Rough figures, taken from calculations and perturbed at random.

For Fm-3m nickel oxide (100) on a F-43m copper(I) bromide (100) substrate, approximate r2SCAN+rVV10 with HSE06 band edges gives the hole barrier from NiO into CuBr as -0.6 eV.
Evaluating the hole barrier from CdP2 into Ta2O5 for Pna2_1 cadmium diphosphide (100) on a C2/c tantalum pentoxide (110) substrate with approximate r2SCAN+rVV10 with HSE06 band edges gives about 2.74 eV.
Modelling P-43m copper vanadium selenide (110) on a R3m barium titanate (11-20) substrate with approximate r2SCAN+rVV10 with HSE06 band edges, one finds that the hole barrier from Cu3VSe4 into BaTiO3 is 2.2 eV.
Entry for P-42_1m barium tritelluride (100) on an I4_1/amd NbBO4 (110) substrate: approximate r2SCAN+rVV10 with HSE06 band edges hole barrier from BaTe3 into NbBO4 = 3.16 eV.
For Cm AlGa3N4 (010) [wurtzite (11-20)] on a P3_121 germanium dioxide (10-10) substrate, we find the approximate r2SCAN+rVV10 with HSE06 band edges hole barrier from AlGa3N4 into GeO2 to be about 0.8 eV.
For Pnnm indium monosulfide (010) on a Pnma lanthanum scandate (111) substrate, we find the approximate r2SCAN+rVV10 with HSE06 band edges hole barrier from InS into LaScO3 to be 1.76 eV.
Note on Fm-3m silver chloride (100) on a Fm-3m germanium telluride (100) substrate: hole barrier from AgCl into GeTe with approximate r2SCAN+rVV10 with HSE06 band edges is -1.07 eV.
Property: hole barrier from SiO2 into RbH; system: P3_221 silica (01-11) on a Fm-3m rubidium hydride (110) substrate; approximate r2SCAN+rVV10 with HSE06 band edges value: about -5.41 eV.
For P3_221 silica (10-10) on a Cmc2_1 Mg2PN3 (100) substrate, approximate r2SCAN+rVV10 with HSE06 band edges gives the hole barrier from SiO2 into Mg2PN3 as about -3.4 eV.
